- La$_{4}$Co$_{2}$Sn in P$\bar{4}$: ML-DFT (r2SCAN) shear modulus 17 GPa